Machine-learning estimates, not calculations

* P63/mmc Re(0001) on P42/nmc Nb4O5(100): ML-estimated r2SCAN+rVV10 ideal work of separation 3.73 J/m²